Approximate values from a learned model for possibly hypothetical materials (not simulated directly):

ML-r2SCAN with HSE06 band edges predicts that an yttrium monosulfide contact on silicon (100) (remark: this method failed a lab check) has an n-type SBH of 0.51 eV.
ML-r2SCAN with HSE06 band edges predicts that RhAs on diamond(111) (remark: this method failed a lab check) has an n-type SBH of 4.19 eV.